- trigonal Hf3VIn2C2 (space group P3m1): ML-DFT (r2SCAN) reflectance at 450 nm 47.3 %
- Sr2Gd2O5 (space group R3): ML-r2SCAN+U net magnetization 0.007 T
- CsAg3(SeO3)2 (space group P-3): ML-r2SCAN shifted to the HSE06 gap RI at 589 nm (polarization ⊥ c) 1.96
- monoclinic CaRuF5 (space group C2/c), (001) surface plane: ML-DFT (r2SCAN) occupied surface-state energy relative to the VBM 0.230 eV
- orthorhombic RbCsO (space group Pnma), neutral rubidium-site vacancy, Rb-rich chemical potentials: ML-r2SCAN+rVV10 defect formation energy without geometry optimisation 2.42 eV
- monoclinic Cs2PtSe3 (space group C2/m), at T = 300 K: ML-r2SCAN+rVV10 LTC along the c-axis 0.73 W/mK
- orthorhombic LaNiP2 (space group Cmcm): ML-DFT (r2SCAN) reflectance at the dip minimum 42.0 %
- La4Ir2Pt (space group I-42d): ML-DFT (r2SCAN) stiffness matrix element C11 105 GPa
- pyrochlore gadolinium pyrogermanate: ML-DFT (r2SCAN) specific heat at constant volume at 298 K 0.360 J/g·K
- Sn7GaAl4 (space group I41md): ML-DFT (r2SCAN) maximum plasma energy ħω_p 5.44 eV
- orthorhombic ScMgAg3 (space group Cmcm): ML-DFT (r2SCAN) reflectance at 650 nm 59.5 %
- orthorhombic Hf3FeIr2Ga2Al (space group Amm2): ML-DFT (r2SCAN) α_s (opaque sample) 46.4 %
- FeIn2CrO6 (space group P1): ML-r2SCAN+U total magnetic moment per atom 0.033 Bohr magnetons per atom
- orthorhombic Mn6Zn5Al (space group Cmmm): ML-DFT (r2SCAN) reflectance at 633 nm 52.3 %
- orthorhombic MgYGaS4 (space group Imma): ML-r2SCAN + SOC spin-splitting coefficient α_CB 0.0000 eV Å
- rhombohedral NaHf6N7 (space group R-3): ML-DFT (r2SCAN) localised surface plasmon Q factor (−ε_1/ε_2) for 633 nm light 2.34